Estimates from a network trained on simulations for materials that may not exist.

KGa5Ni2Pd (space group P4/mmm) by ML-r2SCAN meta-GGA => energy of formation -0.31 eV per atom